Values estimated by a neural network for materials that may not exist (not calculations).

When Sr6Ni5O15 (space group R32) (at 300 K) is calculated with ML-r2SCAN+U, the percent 4-phonon contribution to τ⁻¹ of heat-carrying phonons is 10.1.
We ran ML-r2SCAN meta-GGA on nickel zinc vanadium oxide (NiZnV₂O₇) (space group P4̄3n, No. 218) (at 300 K) and found that its percent 4-phonon contribution to τ⁻¹ of heat-carrying phonons is 12.7.
We ran ML-r2SCAN meta-GGA on calcium lead aluminum oxide (CaPbAl₄O₈) (space group P2₁, No. 4) (at 300 K) and found that its percent 4-phonon contribution to τ⁻¹ of heat-carrying phonons is 13.7.
We ran ML-r2SCAN meta-GGA on praseodymium holmium sulfide (PrHo₃S₆) (space group P2₁/m, No. 11) (at 300 K) and found that its percent 4-phonon contribution to τ⁻¹ of heat-carrying phonons is 4.10.
When NiZnMg₂Ca₄O₈ (space group P2₁/c, No. 14) (at 300 K) is calculated with ML-r2SCAN meta-GGA, the percent 4-phonon contribution to τ⁻¹ of heat-carrying phonons is 17.0.
When dysprosium oxide (Dy₂O₃) (space group C2/m, No. 12) (at 300 K) is calculated with ML-r2SCAN meta-GGA, the percent 4-phonon contribution to τ⁻¹ of heat-carrying phonons is 12.0.
When C₃₈H₁₈O₁₂S₂ (space group P2₁2₁2₁, No. 19) (at 300 K) is calculated with ML-r2SCAN meta-GGA, the percent 4-phonon contribution to τ⁻¹ of heat-carrying phonons is 20.1.
We ran ML-r2SCAN+rVV10 on barium selenide (Ba₂Se₃) (space group Cmc2₁, No. 36) (at 300 K) and found that its percent 4-phonon contribution to τ⁻¹ of heat-carrying phonons is 18.0.
We ran ML-r2SCAN+U on SrY₂P₄O₁₄ (space group P1̄, No. 2) (at 300 K) and found that its percent 4-phonon contribution to τ⁻¹ of heat-carrying phonons is 20.6.
When bismuth strontium vanadium oxide (BiSrVO₅) (space group P2₁/c, No. 14) (at 300 K) is calculated with ML-r2SCAN meta-GGA, the percent 4-phonon contribution to τ⁻¹ of heat-carrying phonons is 10.5.
We ran ML-r2SCAN meta-GGA on Cs₂PtI₆O₁₈ (space group R3̄, No. 148) (at 300 K) and found that its percent 4-phonon contribution to τ⁻¹ of heat-carrying phonons is 11.0.
When kosnarite (KZr₂P₃O₁₂) (at 300 K) is calculated with ML-r2SCAN meta-GGA, the percent 4-phonon contribution to τ⁻¹ of heat-carrying phonons is 34.5.
We ran ML-r2SCAN meta-GGA on Bi₂Ge₃O₉ (space group P6₃/m, No. 176) (at 300 K) and found that its percent 4-phonon contribution to τ⁻¹ of heat-carrying phonons is 26.7.
We ran ML-r2SCAN+rVV10 on Cd₃Te₂Se (space group P3m1, No. 156) (at 300 K) and found that its percent 4-phonon contribution to τ⁻¹ of heat-carrying phonons is 33.0.
When bismuth zirconium oxide (Bi₂Zr₃O₉) (space group P6₃/m, No. 176) (at 300 K) is calculated with ML-r2SCAN meta-GGA, the percent 4-phonon contribution to τ⁻¹ of heat-carrying phonons is 13.5.
When Sr₁₂Bi₂Sb₅AtPt (space group P2₁, No. 4) (at 300 K) is calculated with ML-r2SCAN+rVV10, the percent 4-phonon contribution to τ⁻¹ of heat-carrying phonons is 9.4.